tetragonal CdZnTe₂(100) [zincblende (110)] with a cubic CoSi(100) overlayer was studied in ML-r2SCAN+rVV10 (remark: this method failed a lab check), where its ideal work of separation equals 1.0 J/m2.